# A fitted model's guesses (not first-principles results)

Formula  Space group  Functional  Resistivity × MFP, worst axis [×10⁻¹⁶ Ω m²]
orthorhombic La<sub>4</sub>Y<sub>2</sub>HfZr<sub>2</sub>Mo<sub>3</sub>C<sub>9</sub>  Cmcm  ML-DFT-r2SCAN  54
orthorhombic CaLaRuPt  Cmcm  ML-DFT-r2SCAN  39.9
orthorhombic MgZnAl<sub>4</sub>  Pmmm  ML-DFT-r2SCAN  7.5
orthorhombic SrYAu<sub>3</sub>  Cmcm  ML-DFT-r2SCAN  27.8